# Predictions of a model fitted to DFT for materials that may not exist

ML-DFT-r2SCAN run on Bi1 La1 Ni1 P1 Rh1 (P4/nmm, No. 129) finished: N(E_F) = 0.402 per eV per atom
ML-DFT-r2SCAN run on Ni1 Rh6 Sr1 (R-3m, No. 166) finished: atomic volume = 16.3 Å³/atom
ML-r2SCAN+rVV10 run on Ta12VMo3S8 (C2/m) finished: ρ_0 × λ = 30.5 ×10⁻¹⁶ Ω m²
ML-DFT-r2SCAN run on Pt1 Se4 Y6 (Cmcm, No. 63) finished: theoretical density = 6.36 g/cc
ML-DFT-r2SCAN run on Mg8 Sn9 Te3 Tl2 (P3m1, No. 156) finished: ρλ product along the best axis = 57.8 ×10⁻¹⁶ Ω m²
ML-r2SCAN shifted to the HSE06 gap run on Cu2 La1 Nb1 O8 Sr2 (P-1, No. 2) finished: 589 nm birefringence = 0.40
ML-DFT-r2SCAN run on YSc2ZnC (P4/mmm) finished: real dielectric function ε_1(633 nm) = 9.5
ML-DFT-r2SCAN run on Au1 Co1 Cu1 Zr1 (Pmmm, No. 47) finished: elastic stiffness C11 = 214 GPa
ML-DFT-r2SCAN run on Pd4 Pt1 Ti1 (Cmmm, No. 65) finished: imaginary dielectric function ε_2 (interband only) at 2 eV = 38.2
ML-r2SCAN+rVV10 run on Ce3 Cs3 Pu1 S8 (R-3m, No. 166) finished: degree of spin polarization of the current = 99 %
ML-r2SCAN+rVV10 run on film of Ta (110) on Nb₂O₅ (111) (remark: this method failed a lab check) finished: θ_c = 89 degrees
ML-DFT-r2SCAN run on Au1 Ni1 Sn1 (Pnma, No. 62) finished: small-sphere absorption in water over the 400–700 nm range = 16.0 μm²/μm³
ML-DFT-r2SCAN run on Fe1 Ga1 S7 Y3 (P6₃, No. 173), at 300 kelvin finished: phonon thermal diffusivity = 0.48 mm²/s
ML-r2SCAN with HSE06 band edges run on Ca1 Ga2 Ge2 O8 (P2₁/c, No. 14), germanium-on-gallium antisite defect (Ge_{Ga}), at the chemical potential limit most favorable to the defect (remark: further charges may be stable) finished: formation energy E_f of the defect with charge +1 for a Fermi level at the top of the valence band = -3.32 eV
ML-DFT-r2SCAN run on Ru1 Sn2 Tb2 (C2/m, No. 12) finished: small-sphere absorption in water over the 400–700 nm range = 15.2 μm²/μm³
ML-DFT-r2SCAN run on F3 Rb2 Tl1 (C2/m, No. 12), at 300 kelvin finished: phonon thermal diffusivity = 0.47 mm²/s